Machine-learning estimates, not calculations

cubic HoTe (100)/trigonal HfS₂ (0001) by surrogate r2SCAN+rVV10 (remark: this method failed a lab check: work of separation) -> W_sep 0.7 J/m2
C15 YPt₂ (111)/CsCl-type NdCd (100) by surrogate r2SCAN+rVV10 -> W_sep 3.48 J/m2
fcc Ni (100)/rhombohedral Ga₂O₃ (101̄1) by surrogate r2SCAN+rVV10 (remark: this method failed a lab check: work of separation) -> W_sep 2.38 J/m2
bcc W (110)/cubic CsH (100) by surrogate r2SCAN+rVV10 (remark: this method failed a lab check: work of separation) -> W_sep 0.98 J/m2
orthorhombic Mo₂C (101)/hexagonal Ru (101̄0) by surrogate r2SCAN+rVV10 -> W_sep 4.82 J/m2
tetragonal Nb₅Si₃ (110)/cubic RbAu (110) by surrogate r2SCAN+rVV10 (remark: this method failed a lab check: work of separation) -> W_sep 1.51 J/m2
Pm-3m AuZn(100) on P4/mmm FePt(001) by surrogate r2SCAN+rVV10 -> W_sep 4.06 J/m2
hexagonal NbSe₂ (0001)/tetragonal SrAu₂O₄ (100) by surrogate r2SCAN+rVV10 (remark: this method failed a lab check: work of separation) -> W_sep 0.69 J/m2
hexagonal Ho (101̄0)/C15 YNi₂ (100) by surrogate r2SCAN+rVV10 -> W_sep 3.11 J/m2
P63/mmc Mg(0001) on Cmm2 V2MoO8(010) by surrogate r2SCAN+rVV10 (remark: this method failed a lab check: work of separation) -> W_sep 3.01 J/m2
tetragonal Nb₃B₂ (110)/CsCl-type SmRh (111) by surrogate r2SCAN+rVV10 -> W_sep 4.06 J/m2
PbFCl-type NdOCl (001)/half-Heusler NbFeSb (110) by surrogate r2SCAN+rVV10 -> W_sep 0.64 J/m2
tetragonal Hf₂Ge (211)/cubic C (110) by surrogate r2SCAN+rVV10 (remark: this method failed a lab check: work of separation) -> W_sep 4.46 J/m2
Im-3m Nb(111) on Pnma ZrGe(001) by surrogate r2SCAN+rVV10 -> W_sep 3.29 J/m2
cubic Ca (111)/trigonal MgCl₂ (0001) by surrogate r2SCAN+rVV10 (remark: this method failed a lab check: work of separation) -> W_sep 0.22 J/m2
tetragonal NbP (001)/hexagonal Pt₂Si₃ (0001) by surrogate r2SCAN+rVV10 -> W_sep 4.16 J/m2
Fm-3m Ac(100) on Fm-3m YP(100) by surrogate r2SCAN+rVV10 -> W_sep 1.47 J/m2
rhombohedral MgPdF₆ (011̄2)/monoclinic LuNbO₄ (010) by surrogate r2SCAN+rVV10 -> W_sep 0.76 J/m2
P63/mmc Mo2GaC(0001) on P6/mmm YCu5(10-10) by surrogate r2SCAN+rVV10 -> W_sep 3.68 J/m2
cubic Nb₃Sn (110)/cubic La₂Hf₂O₇ (110) by surrogate r2SCAN+rVV10 (remark: this method failed a lab check: work of separation) -> W_sep 1.52 J/m2
orthorhombic ZrGe₂ (010)/cubic GaP (110) by surrogate r2SCAN+rVV10 (remark: this method failed a lab check: work of separation) -> W_sep 1.86 J/m2
cubic LaSe (100)/cubic MgAu (100) by surrogate r2SCAN+rVV10 -> W_sep 1.54 J/m2
orthorhombic TcP₃ (100)/rhombohedral Al₂O₃ (011̄2) by surrogate r2SCAN+rVV10 -> W_sep 0.81 J/m2
hexagonal Nb₄AlC₃ (0001)/TiSi2-type RuAl₂ (001) by surrogate r2SCAN+rVV10 (remark: this method failed a lab check: work of separation) -> W_sep 4.32 J/m2